Rough figures, taken from calculations and perturbed at random

monoclinic ZrO<sub>2</sub> (P2<sub>1</sub>/c), Ti<sub>Zr</sub>–Ga<sub>Zr</sub> center / approximate DFT-HSE06 / binding energy (positive if they attract) (Ga_Zr(-1) + Ti_Zr(-2) → Ga_Zr–Ti_Zr(-3)): 0.07 eV